Surrogate-model predictions

4H-silicon carbide, substitutional Zn impurity at the Si site neighboring a substitutional B impurity at the C site (ZnSi–BC) | ML-estimated HSE06 (remark: shallow levels aren't counted) | trap level Et − Ev (−/2−): 1.79 eV
MgO (Fm-3m), Ge migration by the interstitial mechanism, rock-salt, charge -2 | ML-predicted HSE06 | migration barrier: 1.26 eV
HfO2 (Pca21), C on O's site next to W on Hf's site | ML-estimated HSE06 (remark: shallow levels aren't counted) | trap level Et − Ev (6+/4+): 2.37 eV
wurtzite beryllium oxide (No. 186), substitutional Cl impurity at the O site neighboring a Be antisite on the O site (ClO–BeO) | ML-HSE06 | association energy (Be_{O}⁰ + Cl_{O}⁺ → (Be_{O}–Cl_{O})⁺, energy cost of separating the pair): 1.08 eV
HfZrO4 (Pc), Ta on Hf's site next to interstitial Co, an ordered alloy | ML-predicted HSE06 (remark: shallow levels aren't counted) | trap level Et − Ev (+/0): 4.42 eV
α-quartz silica (No. 154), Li interstitial defect neighboring a substitutional As impurity at the Si site (Liᵢ–As_{Si}) | ML-estimated HSE06 | association energy (As_{Si}⁻ + Liᵢ⁺ → (As_{Si}–Liᵢ)⁰, energy cost of separating the pair): 1.79 eV
cubic boron arsenide, substitutional W impurity at the B site neighboring a substitutional Na impurity at the B site (WB–NaB) | ML-HSE06 (remark: shallow levels aren't counted) | trap level Et − Ev (0/−): 1.34 eV
corundum alumina, Wᵢ diffusion, charge state +1 | ML-predicted r2SCAN | migration barrier: 2.82 eV
bixbyite indium oxide (No. 206), substitutional Mo impurity at the In site neighboring a substitutional Ca impurity at the In site (MoIn–CaIn) | estimated HSE06 (remark: shallow levels aren't counted) | trap level Et − Ev (2+/+): 2.02 eV
β-gallium oxide, Heᵢ diffusion, charge state 0 | ML-predicted r2SCAN | migration barrier: 0.54 eV
zinc-blende GaSb (F-43m), Lu on Ga's site next to Zn on Ga's site | surrogate HSE06 | association energy (p-type limit, EF = Ev, energy cost of separating the pair): 0.06 eV
zinc blende indium phosphide, Srᵢ diffusion, charge state +2 | estimated HSE06 | migration barrier: 1.46 eV